Approximate values from a learned model for materials that may not exist (not first-principles results):

With ML-PBEsol+U, we obtain for MnTi5Nb18O36 (P3) a high-frequency dielectric constant of 9.3.
With ML-r²SCAN and r²SCAN+rVV10, we obtain for Tl5BiSe4 (C2/m) a high-frequency dielectric constant of 14.3.
Calculations on BaSnGeO5 (C2/c) with ML-HSE06, on the structure from r²SCANh yield an optical dielectric constant ε∞ calculated with HSE06 of 3.40.
With ML-r²SCAN, we obtain for BaCaNF (R3m) a high-frequency dielectric constant of 4.55.
With ML-r²SCAN, we obtain for Ge3N4 (germanium nitride) (Cm) a high-frequency dielectric constant ε∞ (r2SCAN) of 4.95.
With ML-r²SCANh, we obtain for Ca2TiO4 (Pnma) a high-frequency dielectric constant of 3.13.
With ML-r²SCAN, we obtain for Cs2Rb3NpO6 (C2/m) a high-frequency dielectric constant of 3.32.
Calculations on AgSn2InS4 (I-42m) with ML-HSE yield a high-frequency dielectric constant of 8.5.
With ML-r²SCAN, we obtain for ScCr8Ga3Ag4S20 (P-1) a high-frequency dielectric constant ε∞ (r2SCAN) of 8.6.
Calculations on CaZn7Sn16O40 (Fmm2) with ML-HSE yield a high-frequency dielectric constant of 3.82.
With ML-r²SCAN+U and HSE06, we obtain for In(BF4)2 (C2/c) a high-frequency dielectric constant of 2.03.
With ML-r²SCAN, we obtain for Ag2CdGeS4 (I-4) a high-frequency dielectric constant of 6.47.